Machine-learning estimates, not calculations

{"compound": "zinc-blende AlAs", "space_group": "F-43m", "system": "Na on Al's site next to interstitial F", "method": "surrogate DFT-HSE06", "association energy for Na(Al)× + Fᵢ• → (Na(Al)-Fᵢ)• (energy cost of separating the pair) [eV]": 0.91}
{"compound": "hafnon (HfSiO₄)", "system": "gallium-yttrium pair (Ga(Si)–Y(Si))", "method": "estimated DFT-HSE06", "association energy for Ga(Si)′ + Y(Si)′ → (Ga(Si)-Y(Si))′′ (energy cost of separating the pair) [eV]": -0.37}
{"compound": "rutile GeO₂", "system": "selenium interstitial migration, doubly negative", "method": "ML-estimated DFT-r2SCAN", "migration barrier [eV]": 1.1}
{"compound": "wurtzite GaN", "system": "lithium-carbon pair (Li(Ga)–Cᵢ)", "method": "surrogate DFT-HSE06", "remark": "shallow levels aren't counted", "double acceptor level (-/2-) above E_v [eV]": 3.17}
{"compound": "Cu", "space_group": "Fm-3m", "system": "vanadium migration by the vacancy mechanism, fcc, on Cu's site, paired with a vacancy of Cu", "method": "ML-estimated DFT-r2SCAN", "migration barrier [eV]": 0.79}
{"compound": "orthorhombic YF₃", "system": "bromine interstitial migration, triply positive", "method": "ML-DFT-r2SCAN", "migration barrier [eV]": 1.62}
{"compound": "Al2O3", "space_group": "C2/m", "system": "Mo migration by the interstitial mechanism, θ-phase, charge +6", "method": "estimated DFT-HSE06", "migration barrier [eV]": 2.5}
{"compound": "zinc-blende BAs", "system": "sodium-nitrogen pair (Na(B)–Nᵢ)", "method": "estimated DFT-HSE06", "remark": "shallow levels aren't counted", "donor level (+/0) above E_v [eV]": 0.23}
{"compound": "α-quartz SiO2", "space_group": "P3221", "system": "Li on Si's site next to interstitial Si", "method": "surrogate DFT-HSE06", "association energy for E_F at midgap (energy cost of separating the pair) [eV]": 6.43}
{"compound": "fluorite-type CoSi₂", "system": "vacancy-assisted diffusion of substitutional oxygen on cobalt sites", "method": "ML-estimated DFT-r2SCAN", "migration barrier [eV]": 3.38}
{"compound": "ZnTe", "space_group": "F-43m", "system": "Sn on Zn's site next to Zr on Zn's site", "method": "ML-DFT-HSE06", "association energy for Sn(Zn)•• + Zr(Zn)•• → (Sn(Zn)-Zr(Zn))•••• (energy cost of separating the pair) [eV]": -1.09}
{"compound": "wurtzite ZnO", "system": "germanium interstitial migration, net charge 0", "method": "surrogate DFT-r2SCAN", "migration barrier [eV]": 0.84}
{"compound": "GaSb-I", "system": "molybdenum-silicon pair (Mo(Ga)–Si(Sb))", "method": "ML-estimated DFT-HSE06", "association energy for Mo(Ga)• + Si(Sb)′ → (Mo(Ga)-Si(Sb))× (energy cost of separating the pair) [eV]": 0.33}
{"compound": "4H-SiC", "space_group": "P63mc", "system": "Ag on Si's site next to Ga on Si's site", "method": "ML-estimated DFT-HSE06", "association energy for Ag(Si)′′ + Ga(Si)′ → (Ag(Si)-Ga(Si))′′′ (energy cost of separating the pair) [eV]": -0.72}
{"compound": "hexagonal La2O3", "space_group": "P-3m1", "system": "As on O's site next to interstitial O", "method": "ML-predicted DFT-HSE06", "remark": "shallow levels aren't counted", "transition level (+/-) below E_c [eV]": 2.47}
{"compound": "rutile SnO₂", "system": "tungsten-iron pair (W(Sn)–Feᵢ)", "method": "surrogate DFT-HSE06", "association energy for W(Sn)•• + Feᵢ•• → (W(Sn)-Feᵢ)•••• (energy cost of separating the pair) [eV]": -1.33}